Within ML-r²SCAN+rVV10, monoclinic MgCl₂·10H₂O [C2/m] is found to have a hole mass of 12 m_e.